# ML estimates for possibly hypothetical materials (not simulated directly)

## Ta0.66Ba0.34O1.99 glass
ML-r²SCAN+rVV10 results
remark: a learned potential made the glass
mass density ρ_m: 6.94 g/cm^3

## Y0.85Ga0.15O1.5 glass
ML-r²SCAN+rVV10 results
remark: a learned potential made the glass
mass density ρ_m: 5.13 g/cm^3

## Zr0.73Ta0.16Si0.11O2.08 glass
ML-r²SCAN+rVV10 results
remark: a learned potential made the glass
mass density ρ_m: 5.64 g/cm^3

## SiBOxNy glass (Si:B = 82:18, O:N = 67:33)
ML-r²SCAN+rVV10 results
remark: a learned potential made the glass
mass density ρ_m: 2.41 g/cm^3

## Ge23Se27Te50 glass
ML-r²SCAN+rVV10 results
remark: a learned potential made the glass
mass density ρ_m: 5.00 g/cm^3

## amorphous Nb18S39Se43
ML-r²SCAN+rVV10 results
remark: a learned potential made the glass
mass density ρ_m: 3.74 g/cm^3

## Ge33In26S41 glass
ML-r²SCAN+rVV10 results
remark: a learned potential made the glass
mass density ρ_m: 4.67 g/cm^3

## SiZrOxNy glass (Si:Zr = 78:22, O:N = 60:40)
ML-r²SCAN+rVV10 results
remark: a learned potential made the glass
mass density ρ_m: 3.30 g/cm^3

## In0.44Sn0.23Si0.18Al0.15O1.705 glass
ML-r²SCAN+rVV10 results
remark: a learned potential made the glass
mass density ρ_m: 5.53 g/cm^3

## Al0.37Sn0.28In0.21Si0.14O1.71 glass
ML-r²SCAN+rVV10 results
remark: a learned potential made the glass
mass density ρ_m: 4.96 g/cm^3

## Hf0.71Ti0.23La0.06O1.97 glass
ML-r²SCAN+rVV10 results
remark: a learned potential made the glass
mass density ρ_m: 8.12 g/cm^3

## non-crystalline Ca18Ni68P10W4
ML-DFT (r2SCAN) results
remark: a learned potential made the glass
mass density ρ_m: 6.71 g/cm^3

## amorphous Fe51Sr49 oxide
ML-r²SCAN+rVV10 results
remark: a learned potential made the glass
mass density ρ_m: 4.69 g/cm^3

## amorphous Ta51Hf30Co10Ge9 oxide
ML-r²SCAN+rVV10 results
remark: a learned potential made the glass
mass density ρ_m: 7.71 g/cm^3

## amorphous Si53Y25Zr16B6 oxynitride with 60% N
ML-r²SCAN+rVV10 results
remark: a learned potential made the glass
mass density ρ_m: 4.00 g/cm^3

## amorphous Si33Te57S10
ML-r²SCAN+rVV10 results
remark: a learned potential made the glass
mass density ρ_m: 4.06 g/cm^3